{"compound": "bcc chromium", "system": "Mo in dilute solid solution", "method": "ML-r2SCAN", "enthalpy of solution from the pure element [eV]": 0.59}
{"compound": "P63/mmc K3P(10-10) on I-42d CuInS2(110), fit 2", "method": "ML-r2SCAN+rVV10", "remark": "this method failed a lab check", "ideal work of separation [J m⁻²]": 0.86}